Output of a DFT surrogate for known or invented materials (not simulated directly):

## MgNi3F8 (space group R-3m)
ML-r²SCAN+U results
average electron effective mass: 9.7 m_e

## GeSbTe2I (space group P321)
ML-r²SCAN+rVV10 results
average electron effective mass: 0.233 m_e

## CaIn2Se4 (calcium indium selenide) (space group Fddd)
ML-r²SCAN+rVV10 results
average electron effective mass: 0.28 m_e

## ZnFe3O5 (zinc iron oxide) (space group Cmcm)
ML-r²SCAN+U results
average electron effective mass: 9.8 m_e